Properties predicted by machine learning for materials that may not exist:

crystal; space group; case; method; remark; result
silicon(IV) sulfide; I4₁/acd, tetragonal; S vacancy; ML-r²SCAN+rVV10 with HSE06 band edges; further charges may be stable; trap level Et − Ev (0/-) 3.46 eV
RuAl(110)/1L BiOBr contact; -; -; ML-r²SCAN+rVV10 with HSE06 band edges; this method failed a lab check; n-type SBH -0.44 eV
ZrTi₂Ga₄; I4/mmm, tetragonal; Ga vacancy hopping, path: the easiest; ML-r²SCAN on a learned potential's paths; -; diffusion energy barrier 0.69 eV
CBiRe (001); P4/nmm, tetragonal; -; ML-r²SCAN; -; work function Φ 3.76 eV
tetragonal dimagnesium titanate; -; C-for-O substitution; an ML model of the study of a defect (r²SCAN, against HSE06's band edges); further charges may be stable; formation energy of the defect with the Fermi level at mid-gap, under growth conditions that favour it 3.57 eV
Sc₆Ti₃Nb₂In₉Au; P-42m, tetragonal; -; ML-r²SCAN; -; G 46.7 GPa
Ni₃N(0001)/BaHfN₂(001) stack, fit 2; -; -; ML-r²SCAN+rVV10 with HSE06 band edges; this method failed a lab check; n-type SBH 1.70 eV
amorphous W oxynitride with 29% N; -; -; ML-r²SCAN with HSE06's shift; "a learned potential made the glass; this method failed a lab check"; predicted optical band gap Eg from the Tauc plot 3.20 eV
Ti₃MnC (201); P4/nmm, tetragonal; -; ML-r²SCAN; -; work function Φ 3.87 eV
Cr(100)/1L BiOCl contact; -; -; ML-r²SCAN+rVV10 with HSE06 band edges; this method failed a lab check; n-type SBH -0.39 eV
Sr₀.₅Ca₀.₅TiO₃/NaSbO₃ heterostructure, coherently strained to (001)-oriented AgSbO₃; -; -; an ML model of a dielectric-dependent hybrid + spin-orbit coupling; this method failed a lab check; barrier height for electrons going from Sr₀.₅Ca₀.₅TiO₃ to NaSbO₃ -1.29 eV
AlAs(110)/TiN interface; -; -; ML-r²SCAN; -; interface energy per unit area 1.90 J/m^2